1:2 ordered perovskite Ba3MgTa2O9(10-10) slab, from the bulk band edges by ML-r²SCAN -> ionization energy 5.2 eV
SrV3O8 (Pmna), (001) surface, from the bulk band edges by ML-r2SCAN+U -> ionization energy 5.8 eV